Machine-learning estimates, not calculations

ML-predicted r2SCAN+rVV10 predicts that silver subfluoride (10-10)/dimolybdenum nitride (100) has a work of separation per unit area of 2.12 J m⁻².
ML-predicted r2SCAN+rVV10 gives vanadium diboride (10-12)/iron monosilicide (110) (remark: this method failed a lab check: work of separation) a work of separation per unit area of 4.74 J m⁻².
ML-predicted r2SCAN+rVV10 predicts that tantalum monoboride (010)/titanium monosilicide (210) has a work of separation per unit area of 4.15 J m⁻².
ML-predicted r2SCAN+rVV10 gives AgMg(110) on W-ended WC(0001) (tungsten carbide structure) (remark: this method has passed no lab check, and failed one on pairs that react) an interface separation energy of 3.14 J m⁻².
ML-predicted r2SCAN+rVV10 predicts that beryllium oxide (10−10) covered by ruthenium(0001) (remark: this method failed a lab check: a work of adhesion's change between two substrates) has an interface separation energy of 0.9 J m⁻².
ML-predicted r2SCAN+rVV10 predicts that cobalt monogermanide (001)/germanium(111) (remark: this method failed a lab check: work of separation) has a work of separation per unit area of 2.82 J m⁻².
ML-predicted r2SCAN+rVV10 gives zirconium(10-11)/platinum diarsenide (110) (remark: this method failed a lab check: work of separation) a work of separation per unit area of 3.85 J m⁻².
ML-predicted r2SCAN+rVV10 predicts that Fm-3m LaH2(111) on P63/mmc TaS2(0001) has a work of separation per unit area of 2.28 J m⁻².